Task: estimate the ML-r2SCAN meta-GGA result for the Ru3Cd/amorphous HfO2 interface (remark: a learned potential made the glass; this method failed a lab check).
Answer: effective work function 3.98 eV

Task: estimate the ML-r²SCAN+rVV10 result for a Sb(0001)/C54-structured TiSi2(010) stack (remark: this method failed a lab check).
Answer: work of separation 0.94 J/m²

Task: estimate the ML-HSE06 hybrid DFT result for Li4AlIn3W8N16 (I4/mmm).
Answer: predicted band gap 0.23 eV

Q: What does ML-r2SCAN meta-GGA give for non-crystalline Ba-Al-O (cation ratio Ba:Al = 57:43) (remark: a learned potential made the glass)?
A: The static dielectric constant is 13.4.